Task: estimate the ML-r2SCAN+rVV10 result for amorphous Ta69Zr19Sc12 oxide (remark: a learned potential made the glass).
Answer: density (d) 7.03 g/cm^3

Q: What does ML-r2SCAN+rVV10 give for amorphous Mg59Zr41 oxide (remark: a learned potential made the glass)?
A: The density (d) is 4.28 g/cm^3.

Q: What does ML-r2SCAN+rVV10 give for amorphous Ta₂O₅–Nb₂O₅–TiO₂–Ga₂O₃ (32.2 mol% Ta₂O₅, 29.7 mol% Nb₂O₅, 30.5 mol% TiO₂, 7.6 mol% Ga₂O₃) (remark: a learned potential made the glass)?
A: The density (d) is 5.56 g/cm^3.

Task: estimate the ML-r²SCAN result for amorphous Fe₈₈B₄Si₄P₄ (remark: a learned potential made the glass).
Answer: density (d) 7.34 g/cm^3

Q: What does ML-r²SCAN give for amorphous Fe59P19Ta22 (remark: a learned potential made the glass)?
A: The density (d) is 10.05 g/cm^3.

Task: estimate the ML-r2SCAN+rVV10 result for amorphous S₅₀Ge₂₈In₂₂ (remark: a learned potential made the glass).
Answer: density (d) 4.30 g/cm^3

Q: What does ML-r2SCAN+rVV10 give for amorphous Ta₂O₅–HfO₂–Al₂O₃–ZrO₂ (50 mol% Ta₂O₅, 25.8 mol% HfO₂, 11.3 mol% Al₂O₃, 12.9 mol% ZrO₂) (remark: a learned potential made the glass)?
A: The density (d) is 7.30 g/cm^3.

Q: What does ML-r²SCAN give for amorphous Hf₅₃Si₃₄Ir₁₃ (remark: a learned potential made the glass)?
A: The density (d) is 12.07 g/cm^3.

Q: What does ML-r2SCAN+rVV10 give for amorphous SnO₂–Al₂O₃ (66.7 mol% SnO₂, 33.3 mol% Al₂O₃) (remark: a learned potential made the glass)?
A: The density (d) is 5.23 g/cm^3.

Q: What does ML-r2SCAN+rVV10 give for amorphous Al37Si35Y28 oxynitride with 40% N (remark: a learned potential made the glass)?
A: The density (d) is 3.71 g/cm^3.

Task: estimate the ML-r²SCAN result for amorphous Co₈₃Ta₉P₈ (remark: a learned potential made the glass).
Answer: density (d) 9.81 g/cm^3

Task: estimate the ML-r2SCAN+rVV10 result for amorphous Te₅₉Sb₂₇As₁₄ (remark: a learned potential made the glass).
Answer: density (d) 5.75 g/cm^3

Task: estimate the ML-r2SCAN+rVV10 result for amorphous Ni50Al50 oxynitride with 11% N (remark: a learned potential made the glass).
Answer: density (d) 4.15 g/cm^3

Q: What does ML-r2SCAN+rVV10 give for amorphous Ta₂O₅–HfO₂–Al₂O₃ (40 mol% Ta₂O₅, 46.2 mol% HfO₂, 13.8 mol% Al₂O₃) (remark: a learned potential made the glass)?
A: The density (d) is 7.59 g/cm^3.

Task: estimate the ML-r2SCAN+rVV10 result for amorphous Si71B29 oxynitride with 26% N (remark: a learned potential made the glass).
Answer: density (d) 2.27 g/cm^3

Q: What does ML-r2SCAN+rVV10 give for amorphous In₂O₃–WO₃–Ga₂O₃ (34.5 mol% In₂O₃, 59.2 mol% WO₃, 6.3 mol% Ga₂O₃) (remark: a learned potential made the glass)?
A: The density (d) is 6.45 g/cm^3.